hexagonal scandium hafnium nitride (ScHfN₂) in P6₃/mmc, (101̄0) surface by ML-DFT-r2SCAN -> surface energy 1.85 J/m²
TiAl(101)/Sn-terminated CaSnO₃(010) by ML-r2SCAN+rVV10 with HSE06 band edges -> electron barrier 0.55 eV
orthorhombic In₃AsSe₃ in Pmm2 by ML-r2SCAN+rVV10 -> shear modulus 15.9 GPa
Tl(0001)/LaGaO₃(010) by ML-r2SCAN+rVV10 with HSE06 band edges -> electron barrier 2.57 eV